Machine-learning estimates, not calculations

m-hafnium oxide, Nb at the Hf position neighboring In at the Hf position ($\mathrm{Nb_{Hf}}$–$\mathrm{In_{Hf}}$); ML-HSE06; E$_b$ (positive means attraction) for Fermi level at the conduction band minimum: -0.16 eV
monoclinic gallium oxide, Sn at the Ga position neighboring N at the O position ($\mathrm{Sn_{Ga}}$–$\mathrm{N_{O}}$); ML-HSE06; E$_b$ (positive means attraction) for Fermi level at the conduction band minimum: 0.77 eV